Formula, Space group, Method, Splitting between the top valence band and the next same-spin band [eV]
Fr2Fe2Ta3O8F7, Aea2, ML-r2SCAN+U, 0.025